Properties predicted by machine learning for possibly hypothetical materials (not first-principles results):

When monolayer MoSi2N4 on a VTe2 electrode is calculated with ML-r2SCAN+rVV10, the Wad (unrelaxed) is 0.29 J/m2.
When a La3Se4 contact on SiGe (110) is calculated with ML-r2SCAN with HSE06 band edges (remark: this method failed a lab check), the Schottky barrier height for electrons is 0.57 eV.
When Ac2ScMoO6 in P21/c is calculated with ML-r2SCAN+U, the estimated bandgap is 3.04 eV.
We ran ML-r²SCAN on the (20-21) surface plane of HfTi2C2Bi in P63/mmc, No. 194 and found that its surface energy σ is 1.43 J/m2.
When NaBiReTcO6 in P-1, No. 2 is calculated with ML-r2SCAN+rVV10, without spin-orbit coupling, over all directions, the average electron effective mass is 1.41 m_0.
We ran ML-HSE06 with spin–orbit coupling on the SiGe (25% Ge)/GaAsSb (50% Sb) interface on InP(001) (remark: this method failed a lab check) and found that its VBO (Si0.75Ge0.25 relative to GaAs0.5Sb0.5) is -0.14 eV.
We ran ML-r2SCAN+rVV10 on Ga14In9.6Sn8.4Zn8O60.1 glass (remark: a learned potential made the glass) and found that its modulus of elasticity in tension is 113 GPa.
We ran ML-r2SCAN+rVV10 on the interface between Be (0001) and ε-TaN-type TaN (11−20) (remark: this method failed a lab check) and found that its interfacial cleavage energy is 2.09 J/m2.
We ran ML-r2SCAN+rVV10 on ZnAlNOF6 in Pnma, No. 62 and found that its mh* is 11.3 m_0.
When the (01-1) surface plane of LiTaWN4 in P-1, No. 2 is calculated with ML-r²SCAN, the surface energy σ is 0.96 J/m2.
When the In0.1875Al0.6875Ga0.125N/AlGaN (6.25% Al) interface on GaN(0001) is calculated with ML-HSE06 with spin–orbit coupling (remark: this method failed a lab check), the CBO (Al0.0625Ga0.9375N relative to In0.1875Al0.6875Ga0.125N) is -0.16 eV.
We ran ML-r2SCAN+rVV10 with HSE06 band edges on the interface between V (110) and Sr2TiO4 (001) and found that its Schottky barrier height for electrons is -0.32 eV.
When CsCd2Cl5 in Cmcm, No. 63 is calculated with ML-HSE06, the estimated bandgap is 4.21 eV.
We ran ML-r²SCAN on BaSrY2S5 in P21/m, No. 11 and found that its estimated bandgap is 1.82 eV.
We ran ML-r2SCAN and r2SCAN+rVV10 on BaBeSi2S6 in I4/mcm, No. 140 and found that its static k value is 7.6.
We ran ML-r2SCAN+rVV10 on calcium-antimony-tellurium-selenium glass (16 at.% Ca, 17 at.% Sb, 38 at.% Te and 29 at.% Se) (remark: a learned potential made the glass) and found that its modulus of elasticity in tension is 23.3 GPa.
When Ni2ZnGaGe2 in R3m, No. 160 is calculated with ML-r²SCAN, the G-modulus is 38.8 GPa.
We ran ML-r2SCAN+rVV10 on the (001) surface plane of MgAl2TiN4 in P21, No. 4 and found that its surface energy σ is 2.20 J/m2.
When amorphous Ta0.7Zr0.3O2.35 on monolayer WS2 is calculated with ML-r2SCAN with hybrid band edges (remark: a learned potential made the glass; this method failed a lab check), the conduction band offset (Ta0.7Zr0.3O2.35 minus WS2) is 0.83 eV.
When an Y(Ba) center in BaBiBS4 in C2/m, No. 12 (optimal growth conditions for forming the defect) is calculated with ML-r2SCAN with HSE06 band edges (remark: further charges may be stable), the defect formation energy at mid-gap is 0.71 eV.
When the (11-24) surface plane of TiGe in P63/mmc, No. 194 is calculated with ML-r²SCAN, the surface energy σ is 1.46 J/m2.
When the (120) surface plane of CaAlOs in Amm2, No. 38 is calculated with ML-r2SCAN+rVV10, the vacuum work function is 3.37 eV.
We ran ML-HSE06 with spin–orbit coupling on the InGaAs (31.25% In)/In0.3125Al0.6875As0.1875P0.8125 interface on GaAs0.875P0.125(001) (remark: this method failed a lab check) and found that its VBO (In0.3125Ga0.6875As relative to In0.3125Al0.6875As0.1875P0.8125) is 0.88 eV.
We ran ML-HSE06 on C16H15N3 in P-1, No. 2 and found that its estimated bandgap is 3.35 eV.